* monoclinic Gd$_{7}$YNb$_{8}$O$_{32}$ (space group No. 5): ML-r²SCAN valence-band hole effective mass 4.1 m₀